Estimated by a model fitted to DFT

We ran ML-predicted HSE06 on a complex of a V_O vacancy and an extra, interstitial nickel atom in periclase (MgO) and found that its binding energy of the +4 complex is -1.51 eV.
We ran estimated HSE06 on H at an interstitial site next to substitutional F on the S site in cubic ZnS and found that its binding energy of the complex formed via F_S(+1) + H_i(+1) → F_S–H_i(+2) is 0.18 eV.
We ran ML-predicted HSE06 on Ba at a site normally held by In immediately neighbouring N at an interstitial site in crystalline InGaZnO4, with Ga and Zn ordered in rows and found that its binding energy of the 0 complex is 0.74 eV.
We ran surrogate DFT-HSE06 on Hf-site Al adjacent to a vanadium interstitial defect in ferroelectric orthorhombic HfO2 (remark: shallow levels aren't counted) and found that its transition level above valence band (-2/-3) is 5.65 eV.
We ran surrogate HSE06 on a nearest-neighbor pair of the oxygen vacancy and lithium substituting for aluminum in α-Al2O3 (remark: shallow levels aren't counted) and found that its (-1/-2) level measured from the valence band maximum is 5.27 eV.
We ran ML-estimated HSE06 on Te_int(+2) in GeO2 (rutile) and found that its activation energy for migration is 1.35 eV.
When F on P's site next to a vacancy of P in zinc-blende GaP is calculated with ML-estimated HSE06 (remark: shallow levels aren't counted), the transition level for +2/+1 relative to the VBM is 0.43 eV.
We ran estimated HSE06 on the N interstitial and the F_i defect side by side in wurtzite GaN and found that its complex binding energy for total charge -1 is 0.58 eV.
When a single O vacancy directly beside Ta substituting for Sr in antiferrodistortive SrTiO3 is calculated with estimated HSE06, the binding energy associated with Ta_Sr(+2) + v_O(+2) → Ta_Sr–v_O(+4) is -0.01 eV.
We ran ML-predicted HSE06 on a vacant Ce site paired with Ca substituting for Ce at nearest-neighbour distance in ceria (CeO2) (space group Fm-3m) (remark: shallow levels aren't counted) and found that its transition level for -4/-6 relative to the VBM is 2.02 eV.
When a Be interstitial beside Sb in place of one C atom in C (space group Fd-3m) is calculated with ML-predicted HSE06, the Fermi-level-dependent binding energy at the conduction band's bottom is 0.69 eV.
When interstitial Zr directly beside the Mg-on-Zr substitution in monoclinic ZrO2 (space group P21/c) is calculated with ML-estimated HSE06, the defect-pair binding energy for Mg_Zr(-2) + Zr_i(+1) → Mg_Zr–Zr_i(-1) is 1.16 eV.
When the Nb_Cu-Si_Cu pair in Cu2O (space group Pn-3m) is calculated with estimated HSE06, the pair binding energy (Nb_Cu(+1) + Si_Cu(0) → Nb_Cu–Si_Cu(+1)) is 0.79 eV.
We ran estimated HSE06 on the Y_Ga substitutional defect in the first coordination shell of a single Se atom replacing As in zinc-blende GaAs (space group F-43m) and found that its binding energy of the +1 complex is 0.21 eV.
We ran surrogate r2SCAN on Ru_Ti + V_Ti complex in TiC (space group Fm-3m) (rock-salt) and found that its long-range migration barrier is 4.96 eV.
When N_i carrying total charge +3 in Y2O3 (space group Ia-3) (bixbyite) is calculated with ML-estimated r2SCAN, the activation energy for migration is 0.9 eV.
We ran estimated HSE06 on La on Zn's site next to interstitial Cl in ZnTe (space group F-43m) and found that its association energy for La_Zn(+1) + Cl_i(+1) → La_Zn–Cl_i(+2) is 0.01 eV.
We ran estimated HSE06 on the Ti_Be-H_i complex in wurtzite BeO (remark: shallow levels aren't counted) and found that its transition level above valence band (-1/-3) is 9.18 eV.
When the +5 state of As on interstitial sites in rhombohedral LaAlO3 is calculated with ML-estimated HSE06, the diffusion barrier is 2.68 eV.
We ran ML-estimated HSE06 on Ti occupying one Si site in the first coordination shell of the N_Si substitutional defect in silicon and found that its stabilization energy of the pair in N_Si(+1) + Ti_Si(0) → N_Si–Ti_Si(+1) is 0.91 eV.
When Nb on Al's site next to interstitial vanadium (V, which isn't a vacancy) in zinc-blende AlAs (space group F-43m) is calculated with ML-HSE06 (remark: shallow levels aren't counted), the (+2/+1) CTL above the VBM is 0.63 eV.
We ran ML-estimated HSE06 on B on Ge's site next to Zn on Ge's site in germanium and found that its binding energy associated with B_Ge(-1) + Zn_Ge(-2) → B_Ge–Zn_Ge(-3) is -0.6 eV.
When vanadium diffusing interstitially in wurtzite aluminum nitride (charge state +1) is calculated with ML-predicted r²SCAN, the migration barrier is 2.25 eV.
We ran ML-predicted HSE06 on substitutional Ca on the Si site adjacent to the Si vacancy in α-quartz SiO2 (space group P3221) (remark: shallow levels aren't counted) and found that its (+2/+1) level measured from the valence band maximum is 0.4 eV.